Estimates, from a fitted model

# ML-estimated elastic stiffness constant C12 [GPa]; ML-estimated polycrystalline bulk modulus [GPa]; ML-estimated formation enthalpy [eV/atom]; ML-estimated mean atomic volume [Å³ per atom]; ML-estimated melting temperature [K]
SbF₅: 6.3, 14, -2.26, 15.1, 370
Nb₀.₈₄₀₇P₀.₀₄₄₃Mo₂: 165, 250, -0.09, 16.2, 2500
CsCo: 7.1, 9, 0.23, 44, 620
tetragonal NiClF (P4/nmm): 47.6, 43, -1.60, 15.6, 1200
KLi₄Zn₂Cl₉: 16.3, 21, -1.91, 22, 680
Co2O3: 163, 240, -1.27, 9.0, 1800
Cd₂Ge: 38.1, 59, 0.01, 23, 710
Sr₅Ta₃.₀₉Nb₀.₉₁O₁₅: 94, 130, -3.30, 13.4, 2000
YIn₄: 42.6, 55, -0.39, 25, 1000
cubic Er₂Ti₂S₇ (Fd3̄m): 49.5, 90, -1.84, 20, 1600
SnMn: 34.2, 62, -0.09, 18.7, 1100
Mg₁.₉₂Ca₀.₀₈Ge: 21.9, 54, -0.38, 22, 1300
cubic NaZnO₂ (Fm3̄m): 61, 78, -1.54, 11.9, 1200
Fe0.82Au0.18: 116, 140, 0.08, 13.2, 1500
Yb2Ti2S7: 42.0, 75, -1.78, 20, 1500
Li₀.₇₂Ge₀.₂₈: 19.6, 34, -0.34, 15.5, 1000
La₀.₁₅Al₀.₂₃In₀.₀₂Ga₀.₆N: 106, 170, -1.00, 12.4, 2000
Sn₂GeO₄: 25.4, 39, -1.66, 16.2, 1100
tetragonal ZnSb₂ (P4₁2₁2): 29.9, 43, -0.12, 30, 780
YbAsS4: 11.9, 34, -0.92, 23, 1100
Cu₀.₂Ag₀.₈B₁.₉₇: 119, 170, 0.12, 9.9, 1500
GaP₂: 41.9, 71, -0.36, 18.9, 1200
CoCrIr0.4Ni0.6: 159, 200, -0.05, 11.8, 1600
Hf₀.₈₄Y₀.₁₆O₁.₉₀₉: 125, 190, -3.85, 11.9, 2500